Surrogate-model predictions for real and hypothetical materials (not simulated directly).

When a Sr-on-Y antisite in Sr₆Y₃Al₂BiTe₁₀Se₅ [P-1] is calculated with ML-r2SCAN with HSE06 band edges (remark: further charges may be stable), the acceptor ionization energy (0/-) is 0.22 eV.